Estimated by a model fitted to DFT

crystal; method; remark; result
Fm-3m Ag(111) grown on P6_322 BaAl2O4(10-10); surrogate r2SCAN+rVV10; this method failed a lab check: work of separation; work of separation (WoS) 0.93 J/m2
R32 Ni3Se2(01-12) grown on Fm-3m Pt(111); surrogate r2SCAN+rVV10; -; work of separation (WoS) 2.08 J/m2
Pm-3m Sc3InN(110) grown on Pm-3m SrTiO3(110); surrogate r2SCAN+rVV10; this method failed a lab check: work of separation; work of separation (WoS) 1.93 J/m2
Im-3m Li(100) grown on P-31c Ti6O(10-10); surrogate r2SCAN+rVV10; -; work of separation (WoS) 1.97 J/m2
P-62m Pt2Ge(10-10) grown on P6_3mc MgTe(10-10); surrogate r2SCAN+rVV10; this method failed a lab check: work of separation; work of separation (WoS) 1.16 J/m2
P3_121 AlAsO4(10-12) grown on R-3c Al2O3(01-12); surrogate r2SCAN+rVV10; -; work of separation (WoS) 1.37 J/m2
Fd-3m La2Zr2O7(110) grown on F-43m HoNiSb(110); surrogate r2SCAN+rVV10; -; work of separation (WoS) 0.92 J/m2
Fm-3m Ag(100) grown on R-3m MgCN2(11-20); surrogate r2SCAN+rVV10; this method failed a lab check: work of separation; work of separation (WoS) 0.63 J/m2
Pm-3m Ca3PN(100) grown on F-43m BP(110); surrogate r2SCAN+rVV10; -; work of separation (WoS) 1.62 J/m2
P6_3/mmc NiSb(0001) grown on Im-3m Ta(100); surrogate r2SCAN+rVV10; -; work of separation (WoS) 4.98 J/m2
I-4 Ni3P(110) grown on P6/mmm YGa2(0001); surrogate r2SCAN+rVV10; -; work of separation (WoS) 3.05 J/m2
R-3m As(0001) grown on Pm-3m CsHgF3(100); surrogate r2SCAN+rVV10; this method failed a lab check: work of separation; work of separation (WoS) 0.64 J/m2
Pbam Y4C5(110) grown on I-42d CdSnP2(110); surrogate r2SCAN+rVV10; this method failed a lab check: work of separation; work of separation (WoS) 1.66 J/m2
I-43m Pd16S7(110) grown on P-3m1 SiTe2(01-11); surrogate r2SCAN+rVV10; -; work of separation (WoS) 1.88 J/m2
Pmmn TaNi3(010) grown on R-3m BaNiF6(11-20); surrogate r2SCAN+rVV10; this method failed a lab check: work of separation; work of separation (WoS) 4.06 J/m2
P6_3/mmc Cr2AlC(10-10) grown on Im-3m Cr(110); surrogate r2SCAN+rVV10; -; work of separation (WoS) 4.06 J/m2
Pm-3m RuAl(111) grown on Pnma CuSbS2(001); surrogate r2SCAN+rVV10; this method failed a lab check: work of separation; work of separation (WoS) 3.16 J/m2
Pm-3m Ti3AlN(110) on Im-3m V(110); surrogate r2SCAN+rVV10; -; work of separation (WoS) 4.36 J/m2
Fd-3m Ge(110) grown on Fm-3m Mg2Si(111); surrogate r2SCAN+rVV10; -; work of separation (WoS) 1.06 J/m2
Fm-3m Xe(110) grown on Cmcm BaZnOS(110); surrogate r2SCAN+rVV10; -; work of separation (WoS) 0.2 J/m2
Cu3Au(111)/scheelite-type CaWO4(001); surrogate r2SCAN+rVV10; this method failed a lab check: a work of adhesion's change between two substrates; interfacial cleavage energy 0.46 J/m2
Immm K2PtS2(001) grown on Fdd2 PtF4(010); surrogate r2SCAN+rVV10; -; work of separation (WoS) 1.53 J/m2
P4/mmm SrNb4O6(001) grown on Pm-3m BaSnO3(100); surrogate r2SCAN+rVV10; this method failed a lab check: work of separation; work of separation (WoS) 3.36 J/m2
Pm-3m LaSn3(111) grown on R-3m Sb2Te3(0001); surrogate r2SCAN+rVV10; this method failed a lab check: work of separation; work of separation (WoS) 0.55 J/m2